Cd7ZnTe8 in F-43m, interstitial Si
functional: an ML model of the study of a defect (r2SCAN+rVV10, against HSE06's band edges)
remark: further charges may be stable
defect formation energy E_f (EF at midgap, most favorable chemical potentials): 2.8 eV

MgZnO2 in P3m1, Ni on Zn's site, in the growth that favours it most
functional: ML-r2SCAN with HSE06 band edges
remark: further charges may be stable
defect formation energy E^f for a mid-gap Fermi level: 0.6 eV

CsRb5Li6Te6 in Pnma, Rb vacancy, in the growth that favours it most
functional: ML-r2SCAN with HSE06 band edges
remark: further charges may be stable
defect formation energy E^f for a mid-gap Fermi level: -0.1 eV

orthorhombic CuNbO3 in Pnma, #62, oxygen interstitial, growth conditions most conducive to defect formation
functional: ML-r2SCAN with HSE06 band edges
remark: further charges may be stable
defect formation energy E^f for a mid-gap Fermi level: 1.6 eV

orthorhombic ordered ZnTe0.8S0.2 in Imm2, #44, calcium atom occupying a sulfur lattice site, growth conditions most conducive to defect formation
functional: ML-r2SCAN+rVV10 with HSE06 band edges
remark: further charges may be stable
defect formation energy E^f for a mid-gap Fermi level: 2.5 eV

orthorhombic AsCdPSi in I212121, #24, indium atom occupying a cadmium lattice site, growth conditions most conducive to defect formation
functional: ML-r2SCAN with HSE06 band edges
remark: further charges may be stable
defect formation energy E^f for a mid-gap Fermi level: 0.3 eV

pyrite-type As2Pt, silicon atom occupying an arsenic lattice site, growth conditions most conducive to defect formation
functional: ML-r2SCAN with HSE06 band edges
remark: further charges may be stable
defect formation energy E^f for a mid-gap Fermi level: 0.2 eV

rhombohedral Li4O12TaV3 in R3, #146, vanadium-on-tantalum antisite, growth conditions most conducive to defect formation
functional: ML-r2SCAN with HSE06 band edges
remark: further charges may be stable
defect formation energy E^f for a mid-gap Fermi level: 0.6 eV

CsRb2F3 in Immm, F on Rb's site, in the growth that favours it most
functional: ML-r2SCAN with HSE06 band edges
remark: further charges may be stable
defect formation energy E^f for a mid-gap Fermi level: -0.1 eV

tetragonal Na2S4SnZn in I-4, #82, nitrogen atom occupying a sulfur lattice site, growth conditions most conducive to defect formation
functional: ML-r2SCAN with HSE06 band edges
remark: further charges may be stable
defect formation energy E^f for a mid-gap Fermi level: 3.3 eV

orthorhombic O20Sn7Ti3 in Cmmm, #65, cobalt atom occupying a tin lattice site, growth conditions most conducive to defect formation
functional: ML-r2SCAN with HSE06 band edges
remark: further charges may be stable
defect formation energy E^f for a mid-gap Fermi level: 1.1 eV

monoclinic BRbS3 in P21/c, #14, bromine atom occupying a sulfur lattice site, growth conditions most conducive to defect formation
functional: ML-r2SCAN with HSE06 band edges
remark: further charges may be stable
defect formation energy E^f for a mid-gap Fermi level: 1.8 eV